Properties predicted by machine learning for possibly hypothetical materials (not calculations).

Within ML-HSE06 on a learned potential's paths, Srᵢ diffusion in trigonal SrBi₂O₆ (space group P3̄1m, No. 162) (ion charge: 2, path: the easiest) is found to have a migration barrier of 1.06 eV.
Within ML-r²SCAN, orthorhombic TiO(SO₄) (space group P2₁2₁2₁, No. 19) (300 K) is found to have a κL (isotopically pure) of 2.37 W/(m·K).
The (0001) facet of rhombohedral Ta₆IrAu (space group R3̄m, No. 166) was studied in ML-r²SCAN, where its vacuum work function equals 4.11 eV.
The Zr–P exchange defect in beta-BaZr(PO₄)₂ (charge: 0) was studied in ML-r²SCAN, where its site-exchange energy for two neighboring atoms equals 3.76 eV.
the Al₀.₆₂₅Ga₀.₃₇₅As₀.₄₃₇₅P₀.₅₆₂₅/AlP₀.₆₂₅Sb₀.₃₇₅ heterojunction grown on In₀.₀₆₂₅Al₀.₉₃₇₅As(001) was studied in ML-HSE06 with spin–orbit coupling (remark: this method failed a lab check), where its band offset CBM(AlP₀.₆₂₅Sb₀.₃₇₅) − CBM(Al₀.₆₂₅Ga₀.₃₇₅As₀.₄₃₇₅P₀.₅₆₂₅) equals 0.02 eV.
Within ML-r²SCAN+D3, amorphous Ge21Si5Sb8S32Se34 (remark: a learned potential made the glass) is found to have an estimated bandgap energy with band tails omitted of 2.04 eV.
tetragonal Mo₃Sb₅Te₂ (space group P4̄, No. 81) was studied in ML-r²SCAN, where its bulk modulus B0 equals 97 GPa.
the AlP(100)/NdOBr(001) heterojunction, fit 2 was studied in ML-r²SCAN+rVV10 with HSE06 band edges (remark: 4f levels left out), where its band offset VBM(AlP) − VBM(NdOBr) equals 2.20 eV.
NaNbO3/Ba0.5Sr0.5Zr0.25Hf0.75O3 on KSbO3(001) was studied in an ML model of a dielectric-dependent hybrid with spin–orbit coupling (remark: this method failed a lab check), where its band offset CBM(Ba₀.₅Sr₀.₅Zr₀.₂₅Hf₀.₇₅O₃) − CBM(NaNbO₃) equals 2.16 eV.
monoclinic CaIrSe₃ (space group P2₁/m, No. 11) was studied in ML-r²SCAN+rVV10, where its estimated bandgap energy equals 0.00 eV.
Within ML-r²SCAN, the (110) facet of cubic CrSbTe (space group P2₁3, No. 198) is found to have an ionization potential (IP) of 4.98 eV.
Within ML-r²SCAN+rVV10, rhombohedral TlYTe₂ (space group R3̄m, No. 166) is found to have a conduction-band effective mass of 0.64 m_e.